A fitted model's guesses for real and hypothetical materials

ML-r²SCAN+rVV10 with HSE06 band edges run on AgMg(110) on top of PbF2(110) finished: n-SBH = 1.7 eV
ML-r²SCAN+rVV10 with HSE06 band edges run on Os(0001) on top of ScN(001) finished: n-SBH = 0.0 eV
ML-r²SCAN with hybrid band edges run on amorphous Ti0.6Mg0.4O1.6 on monolayer MoTe2 (remark: a learned potential made the glass; this method failed a lab check) finished: conduction band offset (CBO, barrier for electrons) = 0.9 eV
ML-r2SCAN run on SrPbF6 in R-3 finished: electron effective mass m* = 1.1 m₀
ML-r²SCAN+rVV10 run on C6H14N8O10S in C2/c, (110) surface finished: ionization potential = 6.8 eV
ML-r²SCAN+rVV10 with HSE06 band edges run on Nb4CsBr11 in Pmma, no. 51, Se_Br defect, in the growth that favours it most (remark: further charges may be stable) finished: ΔHf (EF = E_VBM + Eg/2) = 0.3 eV
ML-r²SCAN+rVV10 run on non-crystalline SiAlBOxNy (Si:Al:B = 66:29:5, O:N = 39:61) (remark: a learned potential made the glass) finished: per-atom formation energy = -1.8 eV atom⁻¹
ML-r2SCAN run on CeCaSe2Te in P-1, no. 2 finished: hole eff. mass = 2.2 m₀
ML-r2SCAN run on YCu2/CdTe(110) Schottky junction finished: interface energy = -0.6 J/m^2
ML-r²SCAN+rVV10 run on non-crystalline Sb18Se54Si14Te14 (remark: a learned potential made the glass) finished: per-atom formation energy = -0.2 eV atom⁻¹
ML-r2SCAN run on Mg3GeSi4 in I-43m, no. 217 finished: formation energy from the elements = 0.1 eV atom⁻¹
ML-r²SCAN+rVV10 run on PaCsAt6 in P2_12_12, no. 18 finished: predicted E_gap = 1.2 eV
ML-HSE06+SOC run on In0.375Ga0.625Sb/AlSb on InP(001) (remark: this method failed a lab check) finished: band offset VBM(In0.375Ga0.625Sb) − VBM(AlSb) = 0.6 eV
ML-r²SCAN+rVV10 run on amorphous Ge20Sn5S60Se15 (remark: a learned potential made the glass) finished: ρ = 3.0 g/cm^3
ML-r2SCAN run on non-crystalline HfYAlOxNy (Hf:Y:Al = 40:35:25, O:N = 82:18) (remark: a learned potential made the glass) finished: DC dielectric constant = 18
ML-r²SCAN+rVV10 run on V3Sn(100)/BaSnF6(01-12) stack (remark: this method failed a lab check) finished: ideal work of separation = 2.0 J/m^2